Surrogate-model predictions

{"formula": "cubic In2O3", "case": "Br–C defect pair (Br_O–C_i)", "xc": "ML-estimated HSE06 hybrid DFT", "remark": "shallow levels aren't counted", "transition level above valence band (+5/+3) [eV]": 1.42}
{"formula": "BN", "sg": "F-43m, #216", "case": "Hf–Cl defect pair (Hf_B–Cl_i)", "xc": "surrogate HSE06 hybrid DFT", "remark": "shallow levels aren't counted", "transition level above valence band (0/-1) [eV]": 5.45}
{"formula": "polar orthorhombic HfO2", "sg": "Pca2_1, #29", "case": "Sn–N defect pair (Sn_Hf–N_i)", "xc": "surrogate HSE06 hybrid DFT", "remark": "shallow levels aren't counted", "transition level above valence band (+4/+3) [eV]": 0.43}
{"formula": "cassiterite (O2Sn)", "case": "Al–Si defect pair (Al_Sn–Si_Sn)", "xc": "ML-predicted HSE06 hybrid DFT", "binding energy (positive if they attract) (between neutral defects) [eV]": 0.51}